crystal; symmetry; case; theory; remark; result
PbSrCu2S2F2; P4mm, no. 99; -; ML-r²SCAN; -; electronic part of the relative permittivity (ε_el) 6.36
junction between Si0.9375Ge0.03125Sn0.03125 and In0.625Al0.375P on a (001) GaSb substrate; -; -; ML-HSE06 + SOC; this method failed a lab check; CBO (In0.625Al0.375P − Si0.9375Ge0.03125Sn0.03125) 0.87 eV
Zr2Cu5Zn5 (101) surface; Pmmm, no. 47; -; ML-r²SCAN; -; specific surface energy 1.69 J/m^2
TlY2BiO7 (001) surface; C2, no. 5; -; ML-LDA; -; specific surface energy 1.15 J/m^2
Si6N4O3; P-4m2; -; ML-HSE06; -; predicted band-gap energy 2.20 eV
YAl2P7; Pmm2, no. 25; -; ML-r2SCAN+rVV10; -; average lattice thermal conductivity κ_L at 300 K without isotope scattering (Boltzmann transport equation, r2SCAN) 7.4 W m⁻¹ K⁻¹
Zr3Ti4Mn4N6; P-6m2; (0001) surface; ML-r²SCAN; -; specific surface energy 1.98 J/m^2
Mg2Sn3Se8; P213; (100) surface; ML-r2SCAN+rVV10; -; ionization potential 6.00 eV